ML estimates for materials that may not exist (not calculations):

AgAlGeTe4 (space group I-4) / ML-r²SCAN+rVV10 / mean sound speed: 1.98 km/s
C24H21F2NSe3 (space group P1) / ML-r²SCAN / r2SCAN gap without the coupling: 2.46 eV